ML-r2SCAN+rVV10 predicts that orthorhombic tin selenide (Cmcm, orthorhombic) has a universal anisotropy of 5.5.
ML-DFT-r2SCAN predicts that rhombohedral Ti3Ge3Ir2O12 (R-3, rhombohedral) has a universal anisotropy of 1.22.
ML-DFT-r2SCAN predicts that rhombohedral Ge4P3S3 (R-3m, rhombohedral) has a universal anisotropy of 3.9.
ML-DFT-r2SCAN predicts that orthorhombic EuIrIn4 (Pmma, orthorhombic) has a universal anisotropy of 0.35.